Surrogate-model predictions for real and hypothetical materials

[ML-r²SCAN] Sr3Mg2Sb4 (C2/m): universal anisotropic index = 0.40
[ML-r2SCAN+rVV10] P2/c YTaO4(010) on Fm-3m Na2Te(111): shortest nearest-neighbour distance across the interface = 2.28 angstrom